These calculated values have been blurred a little, so none is exact

Compound & Space group & Case & Functional & Remark & Result \\
\hline
4H-SiC & P6_3mc & As_Si-V_C pair & approximate HSE06 & at or just beyond a band edge in HSE06 & (2-/-) defect level above the top of the valence band 3.59 eV \\
monoclinic HfO2 & - & Sn_Hf-V_O pair & approximate HSE06 & - & (0/2+) defect level above the top of the valence band 3.23 eV \\
BeO & P63mc & F migration by the vacancy mechanism, wurtzite, on O's site, paired with a vacancy of O, charge +3 & approximate HSE06 & The guest and the vacancy have formal charges of one sign, so they may repel, and be kept together only by the definition & migration barrier within the (0 0 1) plane 1.97 eV \\
tungstenite (WS2) & P6_3/mmc & Cl_S-V_W pair & approximate HSE06 & - & complex binding energy ((Cl_S-V_W)[0] from Cl_S[+] + V_W[-], positive if bound) 1.82 eV \\